Neither calculated nor measured, every value below is a machine-learned model's estimate of what the named method would find. Some random noise has been added.

Turning to Ir (111)/baddeleyite-structured ZrO$_{2}$ (111) with O impurities at 9.1e14 cm⁻² between film and substrate (remark: this method failed a lab check: a work of adhesion's change between two substrates), the ML-r²SCAN+rVV10 relaxed interfacial work of separation amounts to 0.50 J/m2.
Result for the NiAl (110)/Ta-terminated Ta$_{2}$B (001) interface with Cl at 0.75 monolayer coverage (remark: not checked against measurements), ML-DFT-r2SCAN level, relaxed adhesion energy (work per area to split the interface, minimized over which surface keeps the impurity): 1.0 J/m2.
The interfacial work of separation that ML-DFT-r2SCAN assigns to the Au (001)-on-IrO$_{2}$ (110) interface carrying S at 0.56 monolayer coverage (remark: not checked against measurements) is 0.4 J/m2.
Applied to Mo (110)/LaScO$_{3}$ (001) with 3.2 S atoms per square nanometre between film and substrate (remark: this method failed a lab check: a work of adhesion's change between two substrates), ML-r²SCAN+rVV10 gives the film-substrate work of separation (including relaxation, with the impurity remaining on the surface where it is more stable) as 1.3 J/m2.
Next is Ni (111) deposited over H at 13.2 atoms per nm² on tetragonal zirconia-structured ZrO$_{2}$ (101) (remark: this method failed a lab check: a work of adhesion's change between two substrates), where ML-r²SCAN+rVV10 puts the relaxed work of separation (cost per unit area of detaching the film, with the impurity on the more favourable face) at 0.6 J/m2.
The impurity-modified work of separation for the Hf (0001)-on-Pd$_{2}$Si (11$\bar{2}$1) interface carrying 11.3 atoms/nm² of F (remark: not checked against measurements), according to ML-DFT-r2SCAN, is 0.0 J/m2.
For the work of separation (relaxed, with the impurity staying on whichever surface gives the lower energy) of TiAl (101) on TaN-terminated Ta$_{2}$N (11$\bar{2}$1) with 8.8 atoms of Si per square nanometre trapped beneath the film (remark: this method has passed no lab check, and failed one on pairs that react), ML-r²SCAN+rVV10 yields 2.9 J/m2.
The table lists the ML-DFT-r2SCAN relaxed work of adhesion for the TiN (001)-on-N-terminated tungsten carbide-structured TaN (10$\bar{1}$2) interface carrying 2.3e14 S atoms per square centimetre (remark: not checked against measurements) as about 0.48 J/m2.
For a system consisting of Mg (0001) on ZrC (001) with a sheet density of 1.2e15 S atoms per cm² trapped beneath the film (remark: this method has passed no lab check, and failed one on pairs that react), the ML-r²SCAN+rVV10 impurity-modified work of separation is 0.8 J/m2.
The table lists the ML-r²SCAN+rVV10 relaxed separation work (lower of the values for leaving the impurity on the film or on the substrate) for a layer of Pd (001) on a substrate of Pd-terminated PdCoO$_{2}$ (0001) with S at a coverage of 1/4 ML sandwiched between them (remark: this method has passed no lab check, and failed one on pairs that react) as 3.2 J/m2.
[ML-r²SCAN+rVV10] The film-substrate work of separation (including relaxation, with the impurity remaining on the surface where it is more stable) for Cr (110) on rutile-structured TiO$_{2}$ (100) with S at a coverage of 3/4 ML between them (remark: this method failed a lab check: a work of adhesion's change between two substrates) is 0.41 J/m2.
The ML-r²SCAN+rVV10 result for the work of separation after relaxation of a layer of Li (110) on a substrate of B-terminated TiB$_{2}$ (0001) with 2.5e14 S atoms per square centimetre sandwiched between them (remark: this method has passed no lab check, and failed one on pairs that react) is 4.6 J/m2.
If ML-r²SCAN+rVV10 is used for the interface between Ir (001) and rutile-structured TiO$_{2}$ (100) containing Cl at a dose of 1.1e15 cm^-2 (remark: this method failed a lab check: a work of adhesion's change between two substrates), the resulting interfacial work of separation (both surfaces relaxed, impurity retained by the one that binds it more strongly) is 0.55 J/m2.
The ML-DFT-r2SCAN functional places the impurity-modified work of separation for the Cu (111)/MoO$_{3}$ (100) interface after the addition of 3.5e14 B atoms per square centimetre (remark: not checked against measurements) at 1.50 J/m2.
For B-terminated W$_{2}$B (001) coated with W (110), with 1.3e15 atoms/cm² of Cl at the boundary (remark: this method has passed no lab check, and failed one on pairs that react), the impurity-modified work of separation at the ML-r²SCAN+rVV10 level of theory is 1.3 J/m2.
Using ML-DFT-r2SCAN, we find that the interfacial work of separation (both surfaces relaxed, impurity retained by the one that binds it more strongly) for TiAl (101)/AlF$_{3}$ (01$\bar{1}$2) with F at 0.55 monolayer coverage between film and substrate (remark: not checked against measurements) is 0.77 J/m2.
With exchange and correlation described by ML-DFT-r2SCAN, the relaxed interfacial work of separation for Cu (111)/HfSiO$_{4}$ (101) with 6.9e14 Mn atoms per square centimetre between film and substrate (remark: not checked against measurements) is about 1.5 J/m2.
We report the ML-DFT-r2SCAN relaxed work of separation (impurity left on the energetically preferred surface) for the Ni (001)-on-Y$_{2}$SiO$_{5}$ (001) interface carrying 0.50 ML of C (remark: not checked against measurements) as 1.2 J/m2.
